Throughout this document, values are a machine-learned model's estimates of what the named functional would produce, not calculations or measurements. Some random noise has been added.

Checked the ML-DFT-HSE06 E$_b$ (energy cost of separating the pair) for neutral defects for a vacancy of Se next to interstitial Hf in 2H-WSe2 (P63/mmc) and got 2.6 eV.
For Be on Cd's site next to Bi on Te's site in zinc-blende CdTe (F-43m), we find the ML-DFT-HSE06 binding energy for neutral defects (energy released on pairing) to be 0.7 eV.
In the case of the first-neighbour pair formed by an extra H atom on the monolayer and one Pd atom adsorbed on the sheet in ML WS₂, the pair dissociation energy (energy needed to split the neutral pair into isolated neutral defects) from ML-DFT-HSE06 is 2.05 eV.
For Al on Sn's site next to Pt on Sn's site in rutile SnO2 (P42/mnm), ML-DFT-HSE06 gives the E_bind for neutral defects (positive means attraction) as 0.73 eV.
The ML-DFT-HSE06 result for the binding energy (positive if they attract) (between neutral defects) of the vacancy-Sn pair (V_Al–Sn_Al) in wurtzite AlN is about 4.21 eV.
Based on ML-DFT-HSE06, the binding energy for ML WS₂ with an added Al atom on top of the layer sitting right next to one W atom adsorbed on the sheet (remark: all defects neutral) is estimated at 1.67 eV.
This section concerns interstitial Cu next to interstitial Zr in wurtzite GaN (P63mc), whose binding energy (positive if they attract) (between neutral defects) in ML-DFT-HSE06 is about 1.3 eV.
The ML-DFT-HSE06 result for the binding energy of a single Mo vacancy in ML MoTe₂ after capturing the Ni adatom (remark: all defects neutral) is 2.7 eV.
With exchange and correlation described by ML-DFT-HSE06, the E$_b$ for neutral pair from neutral constituents (positive if bound) for substitutional La on the Si site neighboring substitutional Ca on the Si site in 3C-carborundum is 0.1 eV.
We report the ML-DFT-HSE06 binding energy (positive if they attract) (between neutral defects) for O-site C next to B in an interstitial position (C_O–B_i) in Si2N2O (Cmc21, no. 36) as 6.2 eV.
ML-DFT-HSE06 puts the pair binding energy (neutral pair from neutral constituents, positive = bound) for W_Hf-Pd_i in monoclinic HfO2 at about 3.5 eV.
For a complex of vanadium on the Ga site and Li in an interstitial position in cubic gallium(III) arsenide, the pairing energy (neutral defects, positive means attraction) at the ML-DFT-HSE06 level of theory is 0.8 eV.
In the ML-DFT-HSE06 description of F on N's site next to Ru on B's site in BN (F-43m), the pair binding energy (isolated defects minus complex) for neutral defects is about 0.5 eV.
The table lists the ML-DFT-HSE06 Eb (neutral defects, > 0 is attractive) for a chromium interstitial defect adjacent to a vanadium interstitial defect in θ-Al2O3 as 2.5 eV.
Turning to the Cr–W complex (Cr_Si–W_i) in O4SiZr (I4_1/amd, No. 141), the ML-DFT-HSE06 Eb (> 0 is attractive) for neutral pair from neutral constituents amounts to 5.2 eV.
Q: What is the ML-DFT-HSE06 association energy for neutral defects (isolated defects minus complex) for the (Nb_i–Au_Ga) defect complex in zinc blende AsGa (No. 216)? A: 1.91 eV.
If ML-DFT-HSE06 is used for a P–Mn defect pair (P(O)–Mn(i)) in α-SnO, the resulting binding energy (neutral defects, positive means attraction) is 1.0 eV.
